Estimates, from a fitted model

Table. ML-estimated band gap E_g [eV].
S₂Se₂SiSr₂ is 3.23
Gd₄TiSe₄S₄ is 0.55
HgZr₃RbN₃O₃ is 2.49
Tb₂Ba₃TeO₅ is 2.96
C2/m C₃.₇Co₀.₃H₆S₄Tc is 2.29
BBi₃MoO₉ is 2.69
BaPtO₃ (barium platinate) is 1.90
Ga₁.₉Gd₀.₁O₃ is 5.04